Neither calculated nor measured, every value below is a machine-learned model's estimate of what the named method would find. Some random noise has been added.

With exchange and correlation described by surrogate HSE06, the trap binding energy (last interstitial only, all species neutral, positive if trapped) for an interstitial Fe atom held at a single N2V defect in Si is about 1.7 eV.
The binding energy (drop in energy from two distant neutral defects to one neutral pair) obtained with surrogate HSE06 for an interstitial Mn atom as a nearest neighbour of one Ge atom in place of a host Si atom in Si is 0.3 eV.
The association energy (energy released on pairing, with all species neutral) for substitutional As on the Si site with Mn occupying one Ge site as its nearest neighbour in SiGe, ordered as zinc blende (the real alloy is random), according to surrogate HSE06, is 1.9 eV.
[surrogate HSE06] The pair binding energy for F on the Ge sublattice next to substitutional F in germanium (remark: all defects neutral) is 1.9 eV.
The surrogate HSE06 pair binding energy (neutral charge states, negative if unbound) for Li on the Ge sublattice paired with substitutional Ga on the Si site at nearest-neighbour distance in SiGe, ordered as zinc blende (the real alloy is random) is 0.9 eV.
Density functional theory with surrogate HSE06 puts the interstitial binding energy (relative to the existing neutral cluster and a distant neutral interstitial, positive if bound) for the defect in silicon made by adding the Cr interstitial to the Bi3V complex at 1.5 eV.
The binding energy (cost of moving the two defects far apart, all species neutral) for an interstitial Zn atom paired with Ga substituting for Si at nearest-neighbour distance in SiGe (F-43m), according to surrogate HSE06, is about 1.5 eV.
The entry for the SnCV complex in Si (Fd-3m) records the surrogate HSE06 total binding energy (energy released on assembling the neutral cluster from isolated neutral defects) as 1.7 eV.
